Approximate values: calculated results with some random noise added.

Approximate r2SCAN+rVV10 predicts the ideal work of separation for Cd(0001) on TiC(001) (rock salt structure) to be about 0.80 J/m2.
Applied to amorphous Hf0.6Ti0.4O2 on Si (remark: a learned potential made the glass; this method failed its lab check), approximate r2SCAN with hybrid band edges gives the conduction band discontinuity (Hf0.6Ti0.4O2 minus Si) as 0.5 eV.
The approximate HSE result for the interfacial segregation energy relative to bulk Al0.5Ga0.5As of O in place of As at the interface of Al0.5Ga0.5As on GaAs(001) (1.56×10¹⁴ per cm²) is 0.0 eV.
We consider the 2D heterostructure HfS2/GaS (remark: this method failed a lab check: barrier for holes), for which the approximate r2SCAN+rVV10 with HSE06 band edges valence band lineup (GaS measured from HfS2) is 0.27 eV.
The valence band lineup (TiO2 measured from MgF2) that approximate r2SCAN+rVV10 with HSE06 band edges assigns to TiO2(110) [P42/mnm]/tetragonal MgF2(110) is 2.61 eV.
The value we adopt for the approximate HSE06 + spin-orbit coupling change in electron Schottky barrier height of In for Si in plane 3 (site 1, with 3 Ge and 1 Si as neighbours) at a contact of amorphous Ti0.33(Si,Ge)0.67 on Si0.5Ge0.5, sample 4 is 0.37 eV.
If you need the ΔE (interstitial in Ge bulk minus main interface site) for H_i at the Ge/Si(001) heterointerface (1.69×10¹⁴ cm⁻²), approximate HSE gives about 0.28 eV.
The valence band lineup (Mo0.25W0.75Te2 measured from In2Se3-tet) that approximate r2SCAN+rVV10 with HSE06 band edges assigns to the 2D heterostructure In2Se3-tet/W0.75Mo0.25Te2 (remark: this method failed a lab check: barrier for holes) is 0.44 eV.
In this work, the pair binding energy (Lu_Hf^{1-} + S_O^{4+} -> (Lu_Hf-S_O)^{3+}, isolated defects minus complex) for Lu on Hf's site next to S on O's site in monoclinic HfO2 (P21/c) (remark: a level of Lu_Hf–S_O may be missing) at the approximate PBE0 level is 1.39 eV.
Approximate r²SCAN puts the triple donor level (3+/2+) above Ev for Mg on Hf's site next to N on O's site in monoclinic HfO2 (P21/c) (remark: Mg_Hf–N_O(+3) has rearranged away from the named sites) at 0.2 eV.
System: W diffusing interstitially in ordered crystalline IGZO (q=+6) (remark: In r2SCAN a form with the displaced host atom further from the guest, or the host further rearranged, lies up to 2.0 eV below the lowest compact form); functional: approximate HSE; migration energy along [0 1 0]: 1.50 eV.
The interfacial segregation energy relative to bulk Si0.75Ge0.25 for As in place of Ge or Si at the interface of Si0.75Ge0.25 on Si(110) (1.19×10¹⁴ per cm²) (remark: the alloy is an ordered stand-in), according to approximate r²SCAN, is about 0.05 eV.
For Si diffusing interstitially in wurtzite aluminum nitride (q=+4) (remark: r2SCAN's barrier changed by +0.40 eV from the smaller supercell to the larger, so it may not be converged in the cell's size), approximate HSE gives the (0 0 1) in-plane migration barrier as 3.28 eV.
The value we adopt for the approximate r2SCAN+rVV10 with HSE06 band edges conduction band lineup (TeO2 measured from ZrSiO4) of P41212 TeO2(101) on I41/amd ZrSiO4(110) is -0.8 eV.
Note that the approximate HSE interfacial segregation energy relative to bulk GaAs for the In0.5Ga0.5P/GaAs(001) heterojunction with an interfacial F interstitial (1.56×10¹⁴ cm⁻²) is -0.22 eV.
For the valence band lineup (PbTiO3 measured from PbS) of Pm-3m PbTiO3(100) on Fm-3m PbS(100), approximate r2SCAN+rVV10 with HSE06 band edges yields -1.60 eV.
The conduction band lineup (Al0.5Ga0.5N measured from Al0.125Ga0.875N) that approximate HSE06 + spin-orbit coupling assigns to Ga0.875Al0.125N/Ga0.5Al0.5N, pseudomorphic on GaN(0001) is 0.48 eV.
The table lists the approximate r2SCAN+rVV10 with HSE06 band edges valence band lineup (SiH measured from Sb2Te2Se) for the 2D heterostructure Sb2Te2Se/SiH (remark: this method failed a lab check: barrier for holes) as about -0.21 eV.
